Machine-learning estimates, not calculations

Formula  Method  Remark  Result
Ba2OTe(001)/BaCu2O2(001) junction  ML-predicted r2SCAN+rVV10  -  work of separation (WoS) 0.7 J/m²
TiW(111) [bcc (111)]/HfRu(111) junction  ML-predicted r2SCAN+rVV10  -  work of separation (WoS) 6.8 J/m²
Nb21S8(100)/Pb(100) junction  ML-predicted r2SCAN+rVV10  -  work of separation (WoS) 1.8 J/m²
rock salt-type ZrN(110)–Pt(111) interface  ML-predicted r2SCAN+rVV10  this method has passed no lab check, and failed one on pairs that react  interfacial cleavage energy 4 J/m²